Task: estimate the ML-r2SCAN+U and HSE06 result for Cs3NiO3 (C2/m).
Answer: ε(0) 9.6

Task: estimate the ML-r2SCAN meta-GGA result for the palladium germanide Pd10Ge3 (P6_3, No. 173).
Answer: predicted energy band gap 0.00 eV

Task: estimate the ML-r2SCAN with hybrid band edges result for amorphous Zr0.6Ti0.4O2 on monolayer WSe2 (remark: a learned potential made the glass; this method failed a lab check).
Answer: electron tunneling barrier 0.35 eV

Task: estimate the ML-r2SCAN+rVV10 with HSE06 band edges result for Zr(Fe) in thallium iron copper telluride TlFe2CuTe4 (Pc, No. 7) (remark: further charges may be stable).
Answer: (+/0) thermodynamic transition level above the valence band edge 0.82 eV

Task: estimate the ML-HSE06 hybrid DFT result for Lu(Cu) in copper lutetium oxide CuLuO2 (R-3m, No. 166) (remark: further charges may be stable).
Answer: (+/0) thermodynamic transition level above the valence band edge 2.66 eV

Task: estimate the ML-HSE06 + SOC result for In0.875Ga0.125As0.4375P0.5625/In0.25Al0.5625Ga0.1875As0.875Sb0.125, strained to GaAs (110) (remark: this method failed a lab check).
Answer: valence band offset (In0.875Ga0.125As0.4375P0.5625 relative to In0.25Al0.5625Ga0.1875As0.875Sb0.125) -0.05 eV

Task: estimate the ML-r2SCAN+rVV10 with HSE06 band edges result for monolayer Sb2Te3 on IrO2(110) (remark: this method failed a lab check).
Answer: n-SBH 0.07 eV

Task: estimate the ML-r2SCAN meta-GGA result for the calcium rhodium silicide CaRhSi (P2_1/c, No. 14) (remark: without LO-TO splitting).
Answer: highest Γ-point phonon frequency 428 cm^-1